Crystal & Space group & Theory & Hole density of states mass [m_e] \\
\hline
RbNa$_{2}$Be$_{6}$(BO$_{3}$)$_{5}$ & #5 & ML-r²SCAN & 9.3 \\